A fitted model's guesses for possibly hypothetical materials (not calculations):

When the $\mathrm{Te_{Sb}}$ defect in Sb$_{2}$S$_{3}$ (Pnma, no. 62) (under the most favorable growth conditions for the defect) is calculated with ML-r²SCAN+rVV10 with HSE06 band edges (remark: further charges may be stable), the charge-state 0 formation energy (E$_{F}$ at the VB maximum) is 0.72 eV.